Machine-learning estimates, not calculations

Q: What does ML-predicted r2SCAN+rVV10 give for a tetragonal WSi2 (110)/cubic LaMg (110) stack?
A: The work of separation is 2.77 J/m².

Task: estimate the ML-predicted r2SCAN+rVV10 result for WO2 (100) with a Ru (0001) overlayer (remark: this method has passed no lab check, and failed one on pairs that react).
Answer: work of separation 2.36 J/m²

Q: What does ML-predicted r2SCAN+rVV10 give for a monoclinic TaSb2 (001)/cubic LuS (100) stack?
A: The work of separation is 1.84 J/m².

Q: What does ML-predicted r2SCAN+rVV10 give for Fm-3m Al(111) on Ccce AuSn4(001)?
A: The work of separation is 1.09 J/m².

Q: What does ML-predicted r2SCAN+rVV10 give for W-terminated W2B (001) with a Ce (111) overlayer (remark: this method has passed no lab check, and failed one on pairs that react)?
A: The work of separation is 3.93 J/m².

Task: estimate the ML-predicted r2SCAN+rVV10 result for a tetragonal MoO2 (001)/cubic Rb2TeCl6 (100) stack (remark: this method failed a lab check: work of separation).
Answer: work of separation 0.51 J/m²

Task: estimate the ML-predicted r2SCAN+rVV10 result for a δ-NbN (100)/tetragonal TmOI (001) stack (remark: this method failed a lab check: work of separation).
Answer: work of separation 0.61 J/m²

Q: What does ML-predicted r2SCAN+rVV10 give for a triclinic CaGe2O5 (010)/trigonal Pr2O2Se (0001) stack?
A: The work of separation is 1.07 J/m².

Q: What does ML-predicted r2SCAN+rVV10 give for Na2O (110) with a Ba (110) overlayer (remark: this method failed a lab check: a work of adhesion's change between two substrates)?
A: The work of separation is 0.83 J/m².

Task: estimate the ML-predicted r2SCAN+rVV10 result for P6/mmm LaZn5(0001) on P63/mcm Ta5N6(0001).
Answer: work of separation 3.01 J/m²

Q: What does ML-predicted r2SCAN+rVV10 give for an orthorhombic KO (110)/cubic CdTe (100) stack?
A: The work of separation is 0.62 J/m².

Q: What does ML-predicted r2SCAN+rVV10 give for R-3m Ti5Al2C3(0001) on Immm Ti3B4(001)?
A: The work of separation is 3.04 J/m².